Surrogate-model predictions

surrogate HSE06 hybrid DFT gives tungsten-site calcium neighboring sulfur-site nitrogen in tungstenite (tungsten(IV) sulfide) [P63/mmc] a complex binding energy for (Ca_W–N_S)[-3] from Ca_W[-2] + N_S[-1] (energy cost of separating the pair) of -0.73 eV.
ML-estimated HSE06 hybrid DFT gives zirconium-site beryllium neighboring oxygen-site nitrogen in monoclinic hafnium zirconate [Pc] (ordered arrangement of the alloy atoms) a complex binding energy for (Be_Zr–N_O)[-3] from Be_Zr[-2] + N_O[-1] (energy cost of separating the pair) of -0.44 eV.
surrogate HSE06 hybrid DFT gives oxygen-site carbon neighboring a nitrogen interstitial defect in alpha-aluminum(III) oxide a complex binding energy for (C_O–N_i)[-1] from C_O[0] + N_i[-1] (energy cost of separating the pair) of 1.82 eV.
ML-HSE06 hybrid DFT gives Zn on Zr's site next to interstitial Cu in ZrSiO4 [I41/amd] a complex binding energy for (Zn_Zr–Cu_i)[-3] from Zn_Zr[-2] + Cu_i[-1] (energy cost of separating the pair) of -0.05 eV.
ML-estimated HSE06 hybrid DFT predicts that indium-site sodium neighboring a vanadium interstitial defect in monoclinic indium gallium zinc oxide [P2/m] (ordered arrangement of the alloy atoms) has a complex binding energy for (Na_In–vanadium_i)[0] from Na_In[-2] + vanadium_i[+2] (energy cost of separating the pair) of 2.26 eV.
estimated HSE06 hybrid DFT predicts that gallium-site molybdenum neighboring gallium-site tin in monoclinic gallium sesquioxide has a complex binding energy for (Mo_Ga–Sn_Ga)[+3] from Mo_Ga[+2] + Sn_Ga[+1] (energy cost of separating the pair) of -0.72 eV.
ML-predicted HSE06 hybrid DFT predicts that hafnium-site calcium neighboring hafnium-site phosphorus in baddeleyite-type hafnium(IV) oxide has a complex binding energy for neutral pair from neutral constituents (energy cost of separating the pair) of 3.81 eV.
ML-HSE06 hybrid DFT gives a substitutional silicon dopant neighboring a substitutional tin dopant in cubic diamond (carbon) a complex binding energy for (Si_C–Sn_C)[0] from Si_C[0] + Sn_C[0] (energy cost of separating the pair) of -3.18 eV.
ML-HSE06 hybrid DFT gives nitrogen-site carbon neighboring silicon-site magnesium in sinoite (disilicon dinitride oxide) a complex binding energy for (C_N–Mg_Si)[+2] from C_N[+1] + Mg_Si[+1] (energy cost of separating the pair) of 2.33 eV.
ML-predicted HSE06 hybrid DFT gives Mg on C's site next to interstitial F in 4H-SiC [P63mc] a complex binding energy for (Mg_C–F_i)[+1] from Mg_C[0] + F_i[+1] (energy cost of separating the pair) of 2.79 eV.
ML-estimated HSE06 hybrid DFT predicts that silicon-site gallium neighboring a beryllium interstitial defect in zinc-blende SiGe (ordered arrangement of the alloy atoms) has a complex binding energy for neutral pair from neutral constituents (energy cost of separating the pair) of 0.67 eV.
ML-predicted HSE06 hybrid DFT predicts that a beryllium interstitial defect neighboring a vanadium interstitial defect in 2H-moly disulfide [P63/mmc] has a complex binding energy for (Be_i–vanadium_i)[0] from Be_i[0] + vanadium_i[0] (energy cost of separating the pair) of 0.92 eV.
ML-HSE06 hybrid DFT gives Sn on Ga's site next to interstitial K in wurtzite GaN [P63mc] a complex binding energy for Fermi level at the conduction band minimum (energy cost of separating the pair) of -0.23 eV.
ML-HSE06 hybrid DFT gives Ga on Ti's site next to Mn on Ti's site in rutile TiO2 [P42/mnm] a complex binding energy for (Ga_Ti–Mn_Ti)[0] from Ga_Ti[-1] + Mn_Ti[+1] (energy cost of separating the pair) of 0.16 eV.
ML-HSE06 hybrid DFT predicts that gallium on the arsenic site neighboring gallium-site strontium in gallium monoarsenide has a complex binding energy for (Ga_As–Sr_Ga)[-1] from Ga_As[0] + Sr_Ga[-1] (energy cost of separating the pair) of 0.55 eV.
ML-HSE06 hybrid DFT predicts that oxygen-site sulfur neighboring indium-site zinc in bixbyite diindium trioxide [Ia-3] has a complex binding energy for (S_O–Zn_In)[-1] from S_O[0] + Zn_In[-1] (energy cost of separating the pair) of 0.66 eV.